Machine-learning estimates, not calculations

Compound; Method; Remark; Ideal work of separation [J/m2]
NbPd3(001)/NaScO2(0001) stack; estimated r²SCAN+rVV10; this method failed a lab check: work of separation; 0.8
Fm-3m Al(100) on Cmcm BaPd(010); estimated r²SCAN+rVV10; -; 1.3
P63/mmc V2GaC(0001) on Pnma SrZnO2(001); estimated r²SCAN+rVV10; this method failed a lab check: work of separation; 3.6
ZrSiSe(001)/ScB12(100) stack; estimated r²SCAN+rVV10; -; 0.9
Pnma LaYO3(110) on P63/mmc MgMoN2(10-10); estimated r²SCAN+rVV10; -; 1.9
Co2FeSi(100)/La2O2Se(01-11) stack; estimated r²SCAN+rVV10; this method failed a lab check: work of separation; 1.8
cubic TaN(100)/CuS(0001) stack; estimated r²SCAN+rVV10; -; 2.3
Al(110)/LaFeO3(100) stack; estimated r²SCAN+rVV10; this method failed a lab check: work of separation; 1.8
Al(001)–La2SiO5(−101) (X1 oxyorthosilicate structure) interface; estimated r²SCAN+rVV10; this method failed a lab check: a work of adhesion's change between two substrates; 0.9
NdOCl(001)/NaBiO3(0001) stack; estimated r²SCAN+rVV10; -; 0.3
Y2C(0001)/PtP2(100) stack; estimated r²SCAN+rVV10; this method failed a lab check: work of separation; 3.3
YSe(100)/TiSi2(021) (Cmcm) stack; estimated r²SCAN+rVV10; -; 1.7
RuAl(110)–PtCoO2(01−12) (delafossite structure) interface; estimated r²SCAN+rVV10; this method has passed no lab check, and failed one on pairs that react; 3
CuAlS2(103)/AgCoO2(0001) stack; estimated r²SCAN+rVV10; -; 1.7
MgPd(111)/HfB12(100) stack; estimated r²SCAN+rVV10; -; 3.1
P-3m1 Mg3Sb2(10-11) on C2/c LaNbO4(22-1); estimated r²SCAN+rVV10; -; 1
RbI(110)/CaMoO4(112) stack; estimated r²SCAN+rVV10; -; 0.5
TiN(100)/FeNi3(110) stack; estimated r²SCAN+rVV10; -; 2.6
Mo2N(001)/NaRhO2(10-14) stack; estimated r²SCAN+rVV10; this method failed a lab check: work of separation; 3.5
Ti4O5(100)/Au(110) stack; estimated r²SCAN+rVV10; -; 2.3
Hf2Te(001)/Mn2Au(001) stack; estimated r²SCAN+rVV10; -; 1.9
Ta2B(101)/V6Si5(110) stack; estimated r²SCAN+rVV10; -; 4.8
Hf(10-10)/hexagonal Co(0001) stack; estimated r²SCAN+rVV10; -; 4.2
WN(10-10)/YPO4(100) stack; estimated r²SCAN+rVV10; this method failed a lab check: work of separation; 0.7
Li(110)–Mo2N(100) (anti-anatase structure) interface; estimated r²SCAN+rVV10; this method has passed no lab check, and failed one on pairs that react; 2.3
Cd(0001)–NaTaO3(010) (orthorhombic perovskite structure) interface; estimated r²SCAN+rVV10; this method failed a lab check: a work of adhesion's change between two substrates; 0.5
TaAs2(20-1)/CaMg2As2(10-11) stack; estimated r²SCAN+rVV10; this method failed a lab check: work of separation; 0.8
P6/mmm AlB2(0001) on Cmcm Pd3S(111); estimated r²SCAN+rVV10; -; 4.3
Ta2C(0001)/NbC(100) stack; estimated r²SCAN+rVV10; -; 4.3
KMnF3(111)/LaInO3(110) stack; estimated r²SCAN+rVV10; -; 1.9
TaB(010)/GeAsSe(001) stack; estimated r²SCAN+rVV10; this method failed a lab check: work of separation; 2.7
CuAu(101)–ScN(001) (rock salt structure) interface; estimated r²SCAN+rVV10; this method failed its lab check; 1.3